Within ML-r²SCAN with HSE06 band edges, the $\mathrm{V_{Nb}}$ defect in NbCaO$_{4}$ [P1] (in the growth that favours it most) (remark: further charges may be stable) is found to have a formation energy with the Fermi level at midgap of 3.4 eV.
Within ML-r²SCAN, amorphous Sb37Ge5Se48Nb10 (remark: a learned potential made the glass) is found to have a static dielectric constant of 27.
Bi$_{10}$Mg$_{2}$O$_{17}$ [Cm] was studied in ML-HSE, where its predicted E$_{gap}$ equals 3.0 eV.
KNaWS4 [P21/m] was studied in ML-r²SCAN+rVV10, where its electron effective mass equals 1.4 mₑ.